Source of all values: a machine-learned model estimating the named method's output, not calculations or measurements. Some random noise has been added.

The value we adopt for the ML-r2SCAN+rVV10 relaxed separation work of Mo(110) on BaO-ended cubic perovskite-type BaTiO3(001) with a sheet density of 4.7e14 C atoms per cm² between them (remark: this method failed a lab check: a work of adhesion's change between two substrates) is 1.2 J/m².
The ML-r2SCAN functional places the relaxed separation work for the Pd(001)/bixbyite-type In2O3(110) interface after the addition of F at a coverage of 1/4 ML (remark: not checked against measurements) at about 1.2 J/m².
Modelling Sb(0001) on WO2(111) (tugarinovite structure) with N at 1.86 monolayer coverage trapped beneath the film (remark: not checked against measurements) with ML-r2SCAN, one finds that the relaxed work of separation (impurity left on the energetically preferred surface) is 0.03 J/m².
Checked the ML-r2SCAN+rVV10 relaxed separation work (lower of the values for leaving the impurity on the film or on the substrate) for Cd(0001) bonded to matlockite-type LaOBr(001) with H at a dose of 2.3e14 cm^-2 in between (remark: this method failed a lab check: a work of adhesion's change between two substrates) and got about 0.3 J/m².
Density functional theory with ML-r2SCAN+rVV10 puts the work of separation (relaxed, with the impurity staying on whichever surface gives the lower energy) for Co(0001) on rock salt-type TiN(110) with 1/4 ML of N trapped beneath the film (remark: this method has passed no lab check, and failed one on pairs that react) at 2.7 J/m2.
Based on ML-r2SCAN, the relaxed adhesion energy (work per area to split the interface, minimized over which surface keeps the impurity) for a layer of Bi(0001) on a substrate of MnP-type PtSi(111) with Al at 9.8 atoms per nm² sandwiched between them (remark: not checked against measurements) is estimated at 0.6 J/m2.
Entry for the Ir(111)/ruthenium diboride-type OsB2(110) boundary decorated with 6.0e14 atoms/cm² of Mn (remark: not checked against measurements): ML-r2SCAN work of separation = about 3.47 J/m2.
Next is the Au(111)/TiSi(001) (FeB structure) interface after the addition of 6.4e14 F atoms per square centimetre (remark: this method has passed no lab check, and failed one on pairs that react), where ML-r2SCAN+rVV10 puts the work of separation (relaxed separated slabs minus the joined interface, per unit area, with the impurity on its preferred side) at 1.02 J/m².
Q: What is the ML-r2SCAN relaxed separation work (lower of the values for leaving the impurity on the film or on the substrate) for Rh(111) in contact with β-gallia-type Ga2O3(100) across an interface containing 8.5e14 N atoms per square centimetre (remark: not checked against measurements)? A: 0.22 J/m2.
We report the ML-r2SCAN relaxed separation work for an interface holding H at 9.7 atoms per nm² between Y(0001) and Ta-ended Ta2B(001) (CuAl2 structure) (remark: not checked against measurements) as 2.3 J/m².
Property: film-substrate work of separation (including relaxation, with the impurity remaining on the surface where it is more stable); system: an interface holding 8.4e14 N atoms per square centimetre between Al3Sc(111) and VSi-ended A15-type V3Si(001) (remark: not checked against measurements); ML-r2SCAN value: 2.27 J/m2.
The predicted relaxed work of separation (impurity left on the energetically preferred surface) for a layer of Al(001) on a substrate of MgB2(10-11) (aluminium diboride structure) with N impurities at 5.9e14 cm⁻² sandwiched between them (remark: not checked against measurements), using ML-r2SCAN, is 2.1 J/m².
